Machine-learning estimates for materials that may not exist (not calculations).

ML-r2SCAN with hybrid band edges run on amorphous Sc0.5Si0.5O0.7N0.7 on 4H-SiC (remark: a learned potential made the glass; this method failed a lab check) finished: conduction band discontinuity (Sc0.5Si0.5O0.7N0.7 relative to 4H-SiC) = 1.02 eV